ML estimates for known or invented materials (not first-principles results).

ML-r²SCAN gives orthorhombic DyGdO3 [#62] (T/K = 300) a lattice thermal conductivity κ_pure of isotopically pure material of 1.7 W/(m·K).
ML-r²SCAN with HSE06 band edges predicts that the TiAl/Si(111) interface, with P segregation (remark: this method failed a lab check) has an n-SBH of 0.4 eV.
an ML model of the study of a defect (r²SCAN, against HSE06's band edges) predicts that Sb on V's site in BaV8O21 [P-1] (remark: further charges may be stable) has a defect formation energy (DFE) with E_F at the center of the band gap, under defect-favoring growth conditions of 0.5 eV.
ML-r²SCAN predicts that trigonal ZnBaGe2SO5 [#143] has a G of 27 GPa.
ML-HSE06 gives a Fe substitutional on Ga in monoclinic NbGaO4 [#12] (remark: further charges may be stable) a (+/0) defect level above the top of the valence band of 1.1 eV.
ML-r²SCAN on a learned potential's paths gives V_Sn migration in monoclinic SnIn2Ba [#11] (path: the easiest) an E_m of 1.0 eV.
ML-r²SCAN gives AcRe2O8Br [C2/m] a hole mass of 7 m0.
ML-r²SCAN+rVV10 predicts that orthorhombic Cr2Se2S [#60] has a hole mass of 0.7 m0.
ML-r²SCAN predicts that orthorhombic OsBi12CuCs3O23 [#60] has an ε_∞ of 5.4.
ML-r²SCAN with HSE06's shift predicts that non-crystalline Ga0.52Zn0.27Zr0.17In0.04Ox (remark: a learned potential made the glass; this method failed a lab check) has a predicted Tauc bandgap E_g of 3.7 eV.
ML-r²SCAN+D3 predicts that non-crystalline S0.75Se0.1Ga0.08As0.07 (remark: a learned potential made the glass) has a predicted band gap excluding tail states of 1.8 eV.
ML-r²SCAN gives non-crystalline AlYOx (Al:Y = 75:25) (remark: a learned potential made the glass) a static dielectric constant of 11.
ML-HSE06 predicts that the (11-21) surface of Sr3Si6O12N2 [P-3] (from the bulk band edges) has an ionization energy of 7.7 eV.
ML-r²SCAN+rVV10 predicts that a film of TiN(001) on LaInO3(010) (remark: this method failed a lab check) has a work of separation of 2.3 J m⁻².
ML-r²SCAN predicts that orthorhombic Mn4Hf4SrBa3Se16 [#35] (T/K = 300) has a lattice thermal conductivity κ_pure of isotopically pure material of 0.7 W/(m·K).
ML-HSE06 gives LaTaIrO6 [P-31c] a predicted band gap of 1.4 eV.
ML-r²SCAN gives K in Ru at 450 K a GB segregation free energy of -1.8 eV.
ML-r²SCAN gives non-crystalline In0.76Sr0.16Ge0.08Ox (remark: a learned potential made the glass) a static dielectric constant of 15.
ML-HSE06 gives a Ge substitutional on P in monoclinic SnBa3P3 [#14] (remark: further charges may be stable) a (+/0) defect level above the top of the valence band of 0.1 eV.
ML-HSE06 gives Y3ReS7 [Amm2] a predicted band gap of 0.8 eV.
ML-r²SCAN predicts that the (102) surface of tetragonal Pt2VTa5 [#115] has a WF of 4.1 eV.
ML-r²SCAN gives the V3Sb/InP(001) interface an interface energy of 0.3 J m⁻².
ML-r²SCAN predicts that orthorhombic Cr2WV2 [#63] has a bare plasma frequency ω_pl of 5.4 eV.
ML-r²SCAN predicts that CaGa2Mn3O11 [Pn-3] has a bulk modulus K of 200 GPa.